# Surrogate-model predictions for real and hypothetical materials

When glassy Ge₀.₂₁Sb₀.₁₇Te₀.₂₄Se₀.₃₈ is calculated with ML-r²SCAN+rVV10 (remark: a learned potential made the glass), the Young's modulus is 19.4 GPa.